Surrogate-model predictions

Formula; Symmetry; System; Theory; Remark; Result
orthorhombic HfO2; Pca21; C_O-Fe_Hf complex; ML-predicted HSE06; shallow levels aren't counted; transition level (5+/4+) above Ev 1.78 eV
monoclinic InGaZnO4; P2/m; Cd_Ga-Si_Zn complex, an ordered alloy; ML-HSE06; shallow levels aren't counted; double donor level (2+/+) above Ev 0.08 eV
sapphire (Al2O3); -; In_Al-Sn_Al complex; ML-HSE06; shallow levels aren't counted; transition level (+/−) above Ev 5.72 eV
YOF; R-3m; Be migration by the interstitial mechanism, rhombohedral, charge +2; surrogate r2SCAN; -; migration barrier 0.94 eV
CuAu-I ordered In0.5Ga0.5As; -; S_As-Ta_Ga complex, an ordered alloy; estimated HSE06; -; pairing energy (S_As[+] + Ta_Ga[0] -> (S_As–Ta_Ga)[+], energy cost of separating the pair) 0.3 eV
monoclinic ZrO2; -; hafnium interstitial migration, net charge 0; ML-HSE06; -; migration barrier 2.46 eV
monoclinic ordered Hf0.5Zr0.5O2; Pc; Sc_Hf-Mn_i complex, an ordered alloy; surrogate HSE06; shallow levels aren't counted; donor level (+/0) above Ev 3.05 eV
beta-Si3N4; -; Sn_Si-Te_N complex; ML-HSE06; -; pairing energy (Sn_Si[2−] + Te_N[+] -> (Sn_Si–Te_N)[−], energy cost of separating the pair) 2.19 eV